{"formula": "CuBiAs2", "sg": "Pmn21", "xc": "ML-DFT-r2SCAN", "bulk elastic modulus [GPa]": 61}
{"formula": "Ba4Cu3Ni10Mo", "sg": "Fm-3m", "xc": "ML-DFT-r2SCAN", "bulk elastic modulus [GPa]": 75}
{"formula": "AlCu2La", "sg": "R-3m", "xc": "ML-DFT-r2SCAN", "bulk elastic modulus [GPa]": 78}
{"formula": "C16H22Cd2O14P4", "sg": "Cm", "xc": "ML-r²SCAN+rVV10", "bulk elastic modulus [GPa]": 26}
{"formula": "Bi6OSe2Sn9", "sg": "Cm", "xc": "ML-DFT-r2SCAN", "bulk elastic modulus [GPa]": 28}
{"formula": "Ni4Pt2W3", "sg": "C2/m", "xc": "ML-DFT-r2SCAN", "bulk elastic modulus [GPa]": 290}
{"formula": "Sr3PtIn3Au2", "sg": "P-62m", "xc": "ML-DFT-r2SCAN", "bulk elastic modulus [GPa]": 57}
{"formula": "GaI3Y3", "sg": "I4_132", "xc": "ML-r²SCAN+rVV10", "bulk elastic modulus [GPa]": 37}
{"formula": "La3Mg2", "sg": "P4/mmm", "xc": "ML-DFT-r2SCAN", "bulk elastic modulus [GPa]": 30}
{"formula": "ordered Ac4MnSe2.8S4.2", "sg": "C222_1", "xc": "ML-DFT-r2SCAN", "bulk elastic modulus [GPa]": 60}
{"formula": "C14H8Cl2N2O4", "sg": "P-1", "xc": "ML-r²SCAN+rVV10", "bulk elastic modulus [GPa]": 15}
{"formula": "CaSn8", "sg": "P63/mmc", "xc": "ML-DFT-r2SCAN", "bulk elastic modulus [GPa]": 43}
{"formula": "CrSb2Sc6", "sg": "Pm", "xc": "ML-r²SCAN+rVV10", "bulk elastic modulus [GPa]": 72}
{"formula": "Ge5HfSb4Te5Ti6Tl", "sg": "Pmm2", "xc": "ML-DFT-r2SCAN", "bulk elastic modulus [GPa]": 58}
{"formula": "Al3NbSi5Ta", "sg": "Amm2", "xc": "ML-DFT-r2SCAN", "bulk elastic modulus [GPa]": 141}
{"formula": "La3Mg2N4", "sg": "R-3m", "xc": "ML-DFT-r2SCAN", "bulk elastic modulus [GPa]": 116}
{"formula": "Sr3Te4", "sg": "P-3m1", "xc": "ML-r²SCAN+rVV10", "bulk elastic modulus [GPa]": 30}
{"formula": "PdRuO4", "sg": "P2/m", "xc": "ML-DFT-r2SCAN", "bulk elastic modulus [GPa]": 215}
{"formula": "Bi3In7Sn2", "sg": "P2/m", "xc": "ML-DFT-PBEsol", "bulk elastic modulus [GPa]": 44}
{"formula": "AlO9Sn3Ti21", "sg": "P2_1/c", "xc": "ML-r²SCAN+U", "bulk elastic modulus [GPa]": 161}
{"formula": "CrMo31O48", "sg": "R3", "xc": "ML-r²SCAN+U", "bulk elastic modulus [GPa]": 195}
{"formula": "Ag6NaNb2Sr", "sg": "Cmmm", "xc": "ML-DFT-r2SCAN", "bulk elastic modulus [GPa]": 68}
{"formula": "Cu2GeHgSeTe3", "sg": "Cm", "xc": "ML-r²SCAN+rVV10", "bulk elastic modulus [GPa]": 56}
{"formula": "Sr3Mg4In4", "sg": "Immm", "xc": "ML-DFT-r2SCAN", "bulk elastic modulus [GPa]": 36}
{"formula": "Ge2ScY", "sg": "Amm2", "xc": "ML-r²SCAN+rVV10", "bulk elastic modulus [GPa]": 93}
{"formula": "Ag2FeS4Sc", "sg": "Pmn2_1", "xc": "ML-r²SCAN+rVV10", "bulk elastic modulus [GPa]": 61}
{"formula": "CoSc8Te2", "sg": "C2/m", "xc": "ML-DFT-r2SCAN", "bulk elastic modulus [GPa]": 65}
{"formula": "Au3Mg4Pd", "sg": "R-3m", "xc": "ML-DFT-r2SCAN", "bulk elastic modulus [GPa]": 95}
{"formula": "InLiSr2Te3", "sg": "P-3m1", "xc": "ML-r²SCAN+rVV10", "bulk elastic modulus [GPa]": 30}
{"formula": "Be3MoN4", "sg": "Pmn2_1", "xc": "ML-DFT-r2SCAN", "bulk elastic modulus [GPa]": 192}
{"formula": "C6H3F2OTl", "sg": "P21/c", "xc": "ML-r²SCAN+rVV10", "bulk elastic modulus [GPa]": 15}
{"formula": "BaS4SeSnSr3", "sg": "P1", "xc": "ML-r²SCAN+rVV10", "bulk elastic modulus [GPa]": 44}